Note: every value here is a machine-learned estimate of the named method's result; none was calculated or measured. Some random noise has been added.

For reference, the ML-predicted HSE06 pairwise binding energy for interstitial Zn and the Mg_Si substitutional defect on neighbouring sites in SiGe (remark: all defects neutral) is 1.8 eV.
ML-predicted HSE06 predicts the defect-pair binding energy (all species neutral, positive for attraction) for an extra Ti atom between lattice sites with Sr on the W sublattice as its nearest neighbour in bulk 2H-WSe2 to be 2.1 eV.
Checked the ML-predicted HSE06 interstitial trapping energy for an extra B atom between lattice sites attached to the NV complex in Ge (remark: all defects neutral) and got about 4.1 eV.
In the case of Al occupying one Si site sitting between the Nb (bcc) film and the SiGe(001) surface (remark: an idealized interface), the interfacial segregation energy (energy at the preferred interface site, taking the semiconductor interior as zero) from ML-predicted r2SCAN is -1.20 eV.
We report the ML-predicted HSE06 pair binding energy for zinc-blende GaAs with the Ga monovacancy sitting right next to one Pd atom in an interstitial position (remark: all defects neutral) as 3.1 eV.
For the nearest-neighbour configuration of substitutional In on the Ge site and one S atom in place of a host Si atom in SiGe, ordered as zinc blende (the real alloy is random), the pair binding energy (neutral charge states, negative if unbound) expected from ML-predicted HSE06 is 1.98 eV.
Checked the ML-predicted HSE06 binding energy (neutral pair relative to its separate neutral parts, positive if bound) for Sb at a site normally held by Ge and Ni on a host lattice site on neighbouring sites in Ge (Fd-3m) and got 1.1 eV.
Next is a film of W(110) on rock salt-type ZrC(110) with 8.0 atoms of Cl per square nanometre at the interface (remark: this method has passed no lab check, and failed one on pairs that react), where ML-predicted r2SCAN+rVV10 puts the work of separation (relaxed, with the impurity staying on whichever surface gives the lower energy) at 0.9 J/m².
Using ML-predicted r2SCAN, we find that the segregation energy (energy change on moving the dopant from inside the semiconductor to its most stable interface site) for substitutional P on the Si site placed at the ZrNi2Si2-on-Si(001) interface (remark: an idealized interface) is -0.80 eV.
In ML-predicted r2SCAN+rVV10, the relaxed work of separation associated with the Zn(0001)/MoSi2(110) (molybdenum disilicide structure) interface with 11.3 atoms/nm² of N (remark: this method has passed no lab check, and failed one on pairs that react) is 1.4 J/m2.
ML-predicted HSE06 | GeO2 (P42/mnm) containing substitutional Nb on the Ge site and an interstitial Cl atom as nearest neighbours (remark: all defects neutral) | defect-defect binding energy | 2.44 eV
